Approximate values: calculated results with some random noise added.

If approximate HSE06 is used for a substitutional Y impurity at the Hf site neighboring a substitutional La impurity at the Hf site in ferroelectric orthorhombic HfO2 (remark: the host may rearrange around La_Hf–Y_Hf(+2); the host may rearrange around La_Hf–Y_Hf(+1)), the resulting (2+/+) CTL below the CBM is about 6.06 eV.
[approximate r²SCAN] The energy of segregation to the interface from within GaN for C in place of N at the interface of AlN on GaN(0001) (2.85×10¹⁴ per cm²) is about -0.03 eV.
With the approximate HSE06 functional, the migration energy (E_m) for three-dimensional transport for Si migration by the interstitial mechanism in BN (F-43m, zinc-blende, charge 0) (remark: At the highest saddle the closed shell isn't the lowest electronic state) works out to about 5.61 eV.
What does approximate HSE06 give for the binding energy (isolated defects minus complex) for neutral pair from neutral constituents of a vacancy of Sn next to interstitial H in rutile SnO2 (P42/mnm) (remark: the host may rearrange around v_Sn–H_i(0); v_Sn–H_i can rearrange into a lower defect; v_Sn(0) can rearrange into a lower defect; the host may rearrange around v_Sn(0); v_Sn can rearrange into a lower defect)? about 3.5 eV.
Our approximate r2SCAN (VASP, unrelaxed) estimate of the electron SBH shift for As_i in the a-Ti0.50Si0.50 layer of a contact to Si (site 3, coordination 2 Ti + 6 Si, sample 6) is -0.08 eV.
The band offset shift (In0.5Al0.5As − In0.5Ga0.5As) for P_As at the In0.5Al0.5As/In0.5Ga0.5As(001) interface (1.44×10¹⁴ per cm²), according to approximate r²SCAN, is about 0.0 eV.
The table lists the approximate r²SCAN E_f^vac for v_Ni-mediated Pd_Ni diffusion in fcc Ni as 1.4 eV.
For a film of SiGe(110) on BaSrTi2O6(100) [perovskite (110)], approximate r2SCAN+rVV10 with HSE06 band edges gives the conduction band step from the substrate to the film as 0.3 eV.
For Zn0.0625Cd0.9375Se/CdS0.5Se0.5 on MgSe0.75Te0.25(001), the conduction band step from the first layer to the second layer at the approximate HSE06 with spin–orbit coupling level of theory is 0.06 eV.
Entry for the monolayer MoSi2N4/As(0001) interface: approximate r2SCAN+rVV10 work of separation without relaxation = about 0.9 J/m².
Result for Ni diffusing interstitially in polar orthorhombic HfO2 (charge state +2, unpaired electrons: 2), approximate r²SCAN level, activation barrier for migration along the (0 1 0) plane (upper bound): 2.9 eV.
For a substitutional Zn impurity at the In site neighboring a substitutional F impurity at the O site in cubic In2O3, we find the approximate HSE06 binding energy (isolated defects minus complex) for E_F at the CBM to be 0.87 eV.
